Approximate values from a learned model for known or invented materials (not simulated directly).

| Compound | Space group | Case | Theory | Remark | Result |
|---|---|---|---|---|---|
| GaAs1−xPx (x = 0.8125)/GaAs0.625P0.125Sb0.25, pseudomorphic on GaAs(001) | - | - | ML-HSE06 + spin-orbit coupling | this method failed a lab check | valence band offset ΔE_v (positive if lower in GaAs0.625P0.125Sb0.25) -0.6 eV |
| amorphous SiO2–HfO2 dielectric stack incorporating a layer of Sn–Ta–O with cation fractions of 75% Sn and 25% Ta | - | - | ML-r2SCAN meta-GGA | a learned potential made the glass; this method failed a lab check; the HfO2 is largely crystalline | V_t shift -0.09 V |
| Pa2PI2 | P-3m1 | - | ML-r²SCAN+D4 | - | G 17 GPa |
| amorphous Ag30Ga10Te60 | - | - | ML-r²SCAN+rVV10 | a learned potential made the glass | density (d) 6.7 g cm⁻³ |
| Cs2GaSb2 | Pnma | - | ML-r²SCAN+rVV10 | - | effective mass (holes) 1.8 m0 |
| montroseite vanadium oxyhydroxide | - | neutral vacant H site (Va_H), H-rich | ML-r2SCAN meta-GGA | - | defect formation energy 1.2 eV |
| amorphous Mo50Co18Ga20Ta12 | - | - | ML-r2SCAN meta-GGA | a learned potential made the glass; the modulus is about 15% above a fully relaxed glass's | Young's modulus (Y) 158 GPa |
| BaSnxTi1−xO3 (x = 0.5)/LaScO3, pseudomorphic on La0.5Y0.5Sc0.75Lu0.25O3(001) | - | - | an ML model of a dielectric-dependent hybrid + spin-orbit coupling | this method failed a lab check | conduction band offset ΔE_c (positive if lower in BaSn0.5Ti0.5O3) 1.6 eV |